| compound | functional | remark | work of separation [J/m²] |
|---|---|---|---|
| BaS (100) (Fm-3m) with a BaPd (010) (Cmcm) overlayer | ML-r2SCAN+rVV10 | this method failed a lab check | 0.47 |